// Ge$_{2}$Yb$_{3}$: ML-estimated microhardness is 300 HV
// Mg$_{3}$Mo$_{7}$: ML-estimated microhardness is 531 HV
// Co$_{0.5}$V$_{0.5}$Te: ML-estimated microhardness is 340 HV
// CoCrFeMnPd (Fm$\bar{3}$m, #225): ML-estimated microhardness is 250 HV
// Ba$_{2}$Ca$_{2}$OSb$_{2}$: ML-estimated microhardness is 290 HV